Rough figures, taken from calculations and perturbed at random.

For a MgTe/Mg0.375Cd0.625Te heterostructure, strained to Hg0.5Cd0.5Te (001), approximate HSE06 + spin-orbit coupling gives the electron barrier from the first layer into the second as -0.55 eV.
With exchange and correlation described by approximate r2SCAN meta-GGA, the segregation energy (from the interior of Si0.5Ge0.5) for boron substituted for germanium or silicon at the interface of Si0.5Ge0.5 grown on Si(110) (2D concentration of 1.19×10¹⁴ atoms per cm²) (remark: the alloy is an ordered stand-in) is about 0.04 eV.
When iron substituted for aluminum or gallium at the interface between Al0.25Ga0.75As and the GaAs(001) substrate (2D concentration of 1.56×10¹⁴ atoms per cm²) is treated with approximate HSE06 hybrid DFT, the partition energy (inside Al0.25Ga0.75As less inside GaAs) is about 0.0 eV.
The entry for a WSe2(0001) [P63/mmc]/MgF2(101) [P42/mnm] stack records the approximate r2SCAN+rVV10 with HSE06 band edges valence offset (film less substrate) as 6.0 eV.
The work of separation for Al(111) on top of TaSi2(0001), according to approximate r2SCAN+rVV10, is about 3.00 J/m².
Density functional theory with approximate HSE06 hybrid DFT puts the binding energy (positive if they attract) (between neutral defects) for As on N's site next to As on N's site in wurtzite GaN (P63mc) at about 0.51 eV.
For the interface between HfC and O-terminated diamond(100) (remark: this method failed its lab check), the hole barrier at the approximate r2SCAN with HSE06 band edges level of theory is 2.07 eV.
For Au_{i} migration in hexagonal La2O3 (q=-1) (remark: In r2SCAN a form with the displaced host atom further from the guest, or the host further rearranged, lies up to 0.2 eV below the lowest compact form), we find the approximate r2SCAN meta-GGA migration barrier (within the (0 0 1) plane) to be about 0.77 eV.
If you need the conduction offset (film less substrate) for Pbca ZnAs(010) on P42/mnm MgF2(100), approximate r2SCAN+rVV10 with HSE06 band edges gives -2.2 eV.
